ML-DFT-r2SCAN gives the (110) surface plane of NiRh₂O₆ (space group No. 14) a work function Φ of 6.68 eV. ML-DFT-HSE06 gives a lanthanum-on-strontium substitution (La_Sr) in Sr₂AlGeP (space group No. 11) (remark: further charges may be stable) a (+/0) CTL above the VBM of 0.62 eV. ML-DFT-r2SCAN gives the (1̄11) surface plane of Cs₂CdSi₃Ge₄ (space group No. 1) an IP of 3.28 eV. ML-r²SCAN+rVV10 on a learned potential's paths gives V_Sr migration in SrIn₂P₂ (space group No. 11) (ion charge: 2, path: the easiest) a migration energy of 1.31 eV. ML-r²SCAN+rVV10 predicts that Sc₄AsP₃Se₁₂S₄ (space group No. 14) has a hole effective mass of 2.62 m₀. ML-DFT-r2SCAN gives Ti₃Mg/a-HfO₂, interfacial oxygen 4.5 nm⁻² (remark: a learned potential made the glass; this method failed a lab check) a Φ_m,eff of 3.49 eV. ML-DFT-r2SCAN gives Ba₃RaSn₂O₂F₁₂ (space group No. 9) a hole effective mass of 12.6 m₀. ML-r²SCAN+rVV10 predicts that the (100) surface plane of Ag₂BiTe₃ (space group No. 63) has a γ_surf of 0.37 J m⁻².